Estimates for ideal, clean interfaces

Task: estimate the estimated r²SCAN+rVV10 result for Ru (0001)/HoTe (100).
Answer: work of separation 2.47 J/m²

Q: What does estimated r²SCAN+rVV10 give for Pd<sub>2</sub>Si (10-10)/ZnSiO<sub>3</sub> (110) (remark: this method failed a lab check: work of separation)?
A: The work of separation is 1.51 J/m².

Task: estimate the estimated r²SCAN+rVV10 result for Nb<sub>3</sub>S<sub>4</sub> (10-10)/tetragonal BaTiO<sub>3</sub> (110) (remark: this method failed a lab check: work of separation).
Answer: work of separation 1.39 J/m²

Task: estimate the estimated r²SCAN+rVV10 result for MoN (10-10)/ilmenite-type CaSnO<sub>3</sub> (01-12) (remark: this method failed a lab check: work of separation).
Answer: work of separation 2.49 J/m²

Task: estimate the estimated r²SCAN+rVV10 result for Sb<sub>2</sub>Te (0001)/Sc<sub>2</sub>C (0001).
Answer: work of separation 1.95 J/m²

Q: What does estimated r²SCAN+rVV10 give for ErMg (110)/hexagonal GaN (11-20) (remark: this method failed a lab check: work of separation)?
A: The work of separation is 2.76 J/m².

Q: What does estimated r²SCAN+rVV10 give for CaTiO<sub>3</sub> (001)/CuBr (110)?
A: The work of separation is 0.79 J/m².

Q: What does estimated r²SCAN+rVV10 give for Au (110)/SrAg<sub>5</sub> (0001)?
A: The work of separation is 2.37 J/m².

Q: What does estimated r²SCAN+rVV10 give for a Li (110) coating on SrMoO<sub>4</sub> (112) (remark: this method failed a lab check: a work of adhesion's change between two substrates)?
A: The work of separation is 1.15 J/m².

Q: What does estimated r²SCAN+rVV10 give for PrPt<sub>2</sub> (110)/Hf<sub>5</sub>Ge<sub>3</sub> (10-10)?
A: The work of separation is 4.19 J/m².

Task: estimate the estimated r²SCAN+rVV10 result for TaN (11-20) (P-6m2)/AgInTe<sub>2</sub> (110) (remark: this method failed a lab check: work of separation).
Answer: work of separation 1.87 J/m²

Q: What does estimated r²SCAN+rVV10 give for a Rh (001) coating on Mo-terminated SrMoO<sub>3</sub> (001) (remark: this method has passed no lab check, and failed one on pairs that react)?
A: The work of separation is 3.01 J/m².

Task: estimate the estimated r²SCAN+rVV10 result for CuSe<sub>2</sub> (101)/orthorhombic CaSnO<sub>3</sub> (010) (remark: this method failed a lab check: work of separation).
Answer: work of separation 0.56 J/m²

Task: estimate the estimated r²SCAN+rVV10 result for TaAs (103)/Nb (100).
Answer: work of separation 3.52 J/m²

Q: What does estimated r²SCAN+rVV10 give for YbPd (111)/CoPt (001)?
A: The work of separation is 3.17 J/m².

Q: What does estimated r²SCAN+rVV10 give for GaGeTe (0001)/Cs<sub>2</sub>GeF<sub>6</sub> (111)?
A: The work of separation is 0.15 J/m².

Q: What does estimated r²SCAN+rVV10 give for Nb<sub>4</sub>O<sub>5</sub> (101)/Y<sub>3</sub>Ge<sub>4</sub> (001)?
A: The work of separation is 2.41 J/m².

Task: estimate the estimated r²SCAN+rVV10 result for GdSb (100)/Ti<sub>5</sub>Si<sub>4</sub> (001).
Answer: work of separation 1.97 J/m²

Q: What does estimated r²SCAN+rVV10 give for AuSn (10-11)/BAsO<sub>4</sub> (100) (remark: this method failed a lab check: work of separation)?
A: The work of separation is 0.54 J/m².

Q: What does estimated r²SCAN+rVV10 give for Fm-3m Rh(100) on Fm-3m Au(100)?
A: The work of separation is 3.48 J/m².

Q: What does estimated r²SCAN+rVV10 give for I4/mmm Gd2BiO2(101) on Pnma PdGe(011)?
A: The work of separation is 1.15 J/m².

Task: estimate the estimated r²SCAN+rVV10 result for NbO (100)/ZnCr<sub>2</sub>O<sub>4</sub> (100) (remark: this method failed a lab check: work of separation).
Answer: work of separation 3.42 J/m²

Q: What does estimated r²SCAN+rVV10 give for LiTl (100)/Nb (111)?
A: The work of separation is 2.31 J/m².

Q: What does estimated r²SCAN+rVV10 give for Fe(110) on V-ended SrVO3(001) (cubic perovskite structure) (remark: this method has passed no lab check, and failed one on pairs that react)?
A: The work of separation is 2.37 J/m².

Task: estimate the estimated r²SCAN+rVV10 result for Bi<sub>2</sub>Ir<sub>2</sub>O<sub>7</sub> (100)/Y<sub>3</sub>TaO<sub>7</sub> (010) (remark: this method failed a lab check: work of separation).
Answer: work of separation 1.35 J/m²

Q: What does estimated r²SCAN+rVV10 give for Pd (111)/Na (100)?
A: The work of separation is 1.89 J/m².

Q: What does estimated r²SCAN+rVV10 give for Ru (10-10)/Hf<sub>5</sub>Ge<sub>3</sub> (10-11)?
A: The work of separation is 5.01 J/m².

Q: What does estimated r²SCAN+rVV10 give for W<sub>2</sub>B (101)/YIr<sub>2</sub> (110)?
A: The work of separation is 6.12 J/m².

Task: estimate the estimated r²SCAN+rVV10 result for P63/mmc Tl(0001) on R-3 MnTiO3(0001) (remark: this method failed a lab check: work of separation).
Answer: work of separation 0.8 J/m²

Task: estimate the estimated r²SCAN+rVV10 result for P4/mmm MnGa(001) on Pmmn Ag3Sn(001).
Answer: work of separation 2.45 J/m²

Task: estimate the estimated r²SCAN+rVV10 result for Cmcm FeAl6(001) on R-3m Ge4As2Te7(0001) (remark: this method failed a lab check: work of separation).
Answer: work of separation 0.99 J/m²

Q: What does estimated r²SCAN+rVV10 give for TiC (100)/TiS<sub>2</sub> (0001) (remark: this method failed a lab check: work of separation)?
A: The work of separation is 0.78 J/m².